These calculated values have been blurred a little, so none is exact.

Approximate r²SCAN | Al3Be on amorphous SiO2 (remark: a learned potential made the glass) | unrelaxed work of separation | 1.33 J/m²
For the unrelaxed work of separation for single-layer h-BN contacted by Os(0001), the approximate r2SCAN+rVV10 value is about 0.38 J/m².
The approximate r²SCAN number for the unrelaxed work of separation of the crystalline Ti₃Nb–a-HfO₂ interface, with 7 O/nm² at the interface (remark: a learned potential made the glass) is 3.29 J/m².
Going by approximate r²SCAN, the unrelaxed work of separation for the crystalline Os–a-ZrO₂ interface, with 4.5 O/nm² at the interface (remark: a learned potential made the glass) should be about 1.60 J/m².
The value we adopt for the approximate r²SCAN unrelaxed work of separation of the largely disordered SrW–a-HfO₂ interface, with 4.5 O/nm² at the interface (remark: a learned potential made the glass) is about 2.84 J/m².
Evaluating the unrelaxed work of separation for the MnZr–a-ZrO₂ interface (remark: a learned potential made the glass) with approximate r²SCAN gives 3.18 J/m².
In the approximate r2SCAN+rVV10 description of single-layer TiS₃ contacted by Fe(110) (remark: the sheet didn't stay whole), the unrelaxed work of separation is 2.9 J/m².
For the Y₃Co–a-SiO₂ interface (remark: a learned potential made the glass), the unrelaxed work of separation expected from approximate r²SCAN is 3.58 J/m².
The unrelaxed work of separation obtained with approximate r2SCAN+rVV10 for single-layer phosphorene contacted by Nb₂CS₂ is about 0.54 J/m².
[approximate r²SCAN] The unrelaxed work of separation for the crystalline Ag₃Ni–a-Al₂O₃ interface, with 4.5 O/nm² at the interface (remark: a learned potential made the glass) is about 1.90 J/m².
